melt-quenched amorphous silicon strontium lanthanum oxynitride (Si0.42Sr0.41La0.17O0.968N0.358) was studied in ML-DFT-r2SCAN (remark: a learned potential made the glass), where its predicted gap with tail states equals 2.8 eV.
Within ML-DFT-r2SCAN, TiNi3 on O-terminated diamond(111) is found to have an interface energy of -4.3 J/m².
Within an ML model of a learned potential, melt-quenched amorphous S0.69Si0.16Te0.15 is found to have a density of 2.5 g/cm³.
Within ML-DFT-r2SCAN, lanthanum monosulfide on aluminum nitride (000-1) is found to have an interface energy of 1.8 J/m².